Estimates, from a fitted model

ML-estimated optical dielectric constant
Sr6Sb5: 9.9
Pb$_{0.76}$Sn$_{0.24}$Te: 36.5
Ba2Mg2Al12Se22: 5.1
Mg$_{0.336}$Ti$_2$Fe$_{0.084}$S$_4$: 11.7
Pr$_{0.85}$Bi$_{0.15}$VO$_4$: 4.22
Hg$_{0.82}$Sn$_{0.18}$Se: 12.3
Mg$_{0.2}$Ga$_{0.8}$N: 4.83
yttrium(III) telluride (Y$_2$Te$_3$): 8.9